Estimated by a model fitted to DFT

Task: estimate the ML-predicted r²SCAN+rVV10 result for IrP3(100) grown on Rb2Se3(010).
Answer: work of separation (WoS) 0.6 J/m²

Q: What does ML-predicted r²SCAN+rVV10 give for TiAl(001) grown on Y5Ge3(10-10)?
A: The work of separation (WoS) is 3.3 J/m².

Task: estimate the ML-predicted r²SCAN+rVV10 result for Ta2Ni(110) grown on Zr2InN(0001).
Answer: work of separation (WoS) 4.5 J/m²

Task: estimate the ML-predicted r²SCAN+rVV10 result for R-3m SrCN2(01-12) on R-3c LaAlO3(10-14).
Answer: work of separation (WoS) 1.27 J/m²

Task: estimate the ML-predicted r²SCAN+rVV10 result for I4/mmm BaO2(001) on C2221 Y3TaO7(010).
Answer: work of separation (WoS) 0.75 J/m²

Task: estimate the ML-predicted r²SCAN+rVV10 result for R-3m LaCuO2(01-12) on P42/mnm MgH2(110).
Answer: work of separation (WoS) 0.99 J/m²

Task: estimate the ML-predicted r²SCAN+rVV10 result for I-42d AgGaSe2(101) on P4/nmm AcOBr(001).
Answer: work of separation (WoS) 0.2 J/m²

Task: estimate the ML-predicted r²SCAN+rVV10 result for YGe(001) grown on FePt(001).
Answer: work of separation (WoS) 3.23 J/m²

Task: estimate the ML-predicted r²SCAN+rVV10 result for Cd(0001)/WSi2(101) (remark: this method has passed no lab check, and failed one on pairs that react).
Answer: interfacial cleavage energy 1.51 J/m²

Task: estimate the ML-predicted r²SCAN+rVV10 result for Rh(100) grown on SrCuAs(0001) (remark: this method failed a lab check: work of separation).
Answer: work of separation (WoS) 1.49 J/m²

Q: What does ML-predicted r²SCAN+rVV10 give for HoTl(100) grown on InBr(010) (remark: this method failed a lab check: work of separation)?
A: The work of separation (WoS) is 1.66 J/m².

Q: What does ML-predicted r²SCAN+rVV10 give for MgI2(0001) grown on YN(100)?
A: The work of separation (WoS) is 0.31 J/m².